Q: What does ML-r2SCAN+rVV10 give for RuSi(110) covered by Pt(001) (remark: this method failed a lab check)?
A: The work of interfacial separation per unit area is 4.5 J m-2.

Q: What does ML-r2SCAN+rVV10 give for NbB(111) covered by Pd(111) (remark: this method failed a lab check)?
A: The work of interfacial separation per unit area is 4.5 J m-2.

Task: estimate the ML-r2SCAN+rVV10 result for rutile-type TiO₂(100) covered by Pt₃Sn(111) (remark: this method failed a lab check).
Answer: work of interfacial separation per unit area 0.5 J m-2

Q: What does ML-r2SCAN+rVV10 give for Sn-terminated Ti₂SnC(0001) covered by Pt(111) (remark: this method failed a lab check)?
A: The work of interfacial separation per unit area is 3.4 J m-2.

Task: estimate the ML-r2SCAN+rVV10 result for Mo₂N(101) covered by Ir(111) (remark: this method failed a lab check).
Answer: work of interfacial separation per unit area 4.1 J m-2

Q: What does ML-r2SCAN+rVV10 give for Mo-terminated Mo₃Si(110) covered by Ba(110) (remark: this method failed a lab check)?
A: The work of interfacial separation per unit area is 2.1 J m-2.

Task: estimate the ML-r2SCAN+rVV10 result for B-terminated MoB₂(0001) covered by Pd(001) (remark: this method failed a lab check).
Answer: work of interfacial separation per unit area 4.1 J m-2

Task: estimate the ML-r2SCAN+rVV10 result for B-terminated NbB₂(0001) covered by Na(110) (remark: this method failed a lab check).
Answer: work of interfacial separation per unit area 2.1 J m-2

Task: estimate the ML-r2SCAN+rVV10 result for TiN(001) covered by AgMg(110) (remark: this method failed a lab check).
Answer: work of interfacial separation per unit area 1.3 J m-2

Q: What does ML-r2SCAN+rVV10 give for NiGe(210) covered by Be(0001) (remark: this method failed a lab check)?
A: The work of interfacial separation per unit area is 2.3 J m-2.

Q: What does ML-r2SCAN+rVV10 give for OsO₂(101) covered by Pb(001) (remark: this method failed a lab check)?
A: The work of interfacial separation per unit area is 1.2 J m-2.

Q: What does ML-r2SCAN+rVV10 give for K-terminated KMgF₃(001) covered by Al(001) (remark: this method failed a lab check)?
A: The work of interfacial separation per unit area is 0.2 J m-2.

Task: estimate the ML-r2SCAN+rVV10 result for MoO₂(010) covered by Pb(111) (remark: this method failed a lab check).
Answer: work of interfacial separation per unit area 0.5 J m-2

Task: estimate the ML-r2SCAN+rVV10 result for YOF(0001) covered by Co(0001) (remark: this method failed a lab check).
Answer: work of interfacial separation per unit area 0.5 J m-2

Q: What does ML-r2SCAN+rVV10 give for NaTaO₃(120) covered by NiAl(110) (remark: this method failed a lab check)?
A: The work of interfacial separation per unit area is 0.8 J m-2.

Task: estimate the ML-r2SCAN+rVV10 result for WB(110) covered by TiN(001) (remark: this method failed a lab check).
Answer: work of interfacial separation per unit area 2.1 J m-2